All results below come from a machine-learned surrogate that estimates what the named method would give; none is a calculation or measurement. Some random noise has been added.

The table lists the ML-predicted r²SCAN+rVV10 work of separation after relaxation for an interface holding 6.4 carbon atoms per square nanometre between Pt(111) and rutile-structured SnO2(101) (remark: this method failed a lab check: a work of adhesion's change between two substrates) as 1.9 J/m^2.
The ML-predicted r²SCAN+rVV10 value of the relaxed adhesion energy (work per area to split the interface, minimized over which surface keeps the impurity) for Co(0001) on fluorite-structured CeO2(111) with 3/4 ML of nitrogen between them (remark: this method failed a lab check: a work of adhesion's change between two substrates) is 0.7 J/m^2.
Result for Ti(0001) on rock salt-structured ScN(001) with magnesium impurities at 8.9e14 cm⁻² where the two meet (remark: this method failed its lab check), ML-predicted r²SCAN+rVV10 level, relaxed work of adhesion: 1.6 J/m^2.
The ML-predicted r²SCAN+rVV10 value of the relaxed work of separation for a film of Tl(0001) on MnP-structured PtSi(011) with 1.09 ML of hydrogen at the interface (remark: this method has passed no lab check, and failed one on pairs that react) is about 0.6 J/m^2.
We consider the Ni(111)/rock salt-structured ZrN(110) boundary decorated with 1.0e15 sulfur atoms per square centimetre (remark: not checked against measurements), for which the ML-predicted r2SCAN meta-GGA work of adhesion (energy per area to part the interface into relaxed surfaces, leaving the impurity where the energy is lower) is 2.0 J/m^2.
For the work of separation (relaxed separated slabs minus the joined interface, per unit area, with the impurity on its preferred side) of the interface between Au(001) and scheelite-structured CaMoO4(001) containing sulfur at 0.92 monolayer coverage (remark: not checked against measurements), ML-predicted r2SCAN meta-GGA yields about 0.02 J/m^2.
The interfacial work of separation obtained with ML-predicted r2SCAN meta-GGA for Fe(110)/delafossite-structured PdCoO2(01-12) with 12.8 atoms/nm² of carbon between film and substrate (remark: not checked against measurements) is 1.5 J/m^2.
Q: What is the ML-predicted r²SCAN+rVV10 relaxed interfacial work of separation for Pb(001) in contact with TiO2-ended cubic perovskite-structured SrTiO3(001) across an interface containing 7.4 sulfur atoms per square nanometre (remark: this method failed a lab check: a work of adhesion's change between two substrates)? A: 0.5 J/m^2.
